Machine-learning estimates, not calculations

{"formula": "Yb (110) [Fm3̄m]/Cu₃Sn (100) [Pmmn]", "xc": "ML-predicted r2SCAN+rVV10", "work per unit area to separate the interface into two free surfaces [J m⁻²]": 2.1}
{"formula": "P-3m1 Er2O2Se(0001) on P-4m2 CdZnTe2(001) [zincblende (100)]", "xc": "ML-predicted r2SCAN+rVV10", "work per unit area to separate the interface into two free surfaces [J m⁻²]": 0.4}
{"formula": "Cu₂ZnSiS₄ (010) [Pmn2₁]/CaZn₂As₂ (0001) [P3̄m1]", "xc": "ML-predicted r2SCAN+rVV10", "work per unit area to separate the interface into two free surfaces [J m⁻²]": 0.5}
{"formula": "Ti₃AlN (110) [Pm3̄m]/ZnCr₂O₄ (100) [Fd3̄m]", "xc": "ML-predicted r2SCAN+rVV10", "remark": "this method failed a lab check: work of separation", "work per unit area to separate the interface into two free surfaces [J m⁻²]": 4.3}
{"formula": "I4/mcm Zr2Ni(110) on R-3m LiRhO2(0001)", "xc": "ML-predicted r2SCAN+rVV10", "remark": "this method failed a lab check: work of separation", "work per unit area to separate the interface into two free surfaces [J m⁻²]": 1.7}
{"formula": "LiGa (110) [Fd3̄m]/RuGa₂ (010) [Fddd]", "xc": "ML-predicted r2SCAN+rVV10", "remark": "this method failed a lab check: work of separation", "work per unit area to separate the interface into two free surfaces [J m⁻²]": 2.1}
{"formula": "Fm-3m TaC(100) on I-42d AgAlS2(110)", "xc": "ML-predicted r2SCAN+rVV10", "remark": "this method failed a lab check: work of separation", "work per unit area to separate the interface into two free surfaces [J m⁻²]": 0.9}
{"formula": "wolframite-type InTaO₄ (1̄11)/Be (0001) interface", "xc": "ML-predicted r2SCAN+rVV10", "remark": "this method failed a lab check: a work of adhesion's change between two substrates", "reversible work per unit area to separate the interface into two free surfaces [J m⁻²]": 1.5}
{"formula": "CaTiO₃ (001) [Pnma]/GeO₂ (101̄0) [P3₁21]", "xc": "ML-predicted r2SCAN+rVV10", "work per unit area to separate the interface into two free surfaces [J m⁻²]": 2.3}
{"formula": "pseudobrookite-type Ta₃N₅ (110)/Fe (110) interface", "xc": "ML-predicted r2SCAN+rVV10", "remark": "this method failed its lab check", "reversible work per unit area to separate the interface into two free surfaces [J m⁻²]": 2.4}
{"formula": "ZrSiO₄ (110) [I4₁/amd]/RbAgO (110) [I4/mmm]", "xc": "ML-predicted r2SCAN+rVV10", "work per unit area to separate the interface into two free surfaces [J m⁻²]": 0.4}
{"formula": "PbF₂ (110) [Fm3̄m]/Cu₂WS₄ (001) [I4̄2m]", "xc": "ML-predicted r2SCAN+rVV10", "work per unit area to separate the interface into two free surfaces [J m⁻²]": 0.2}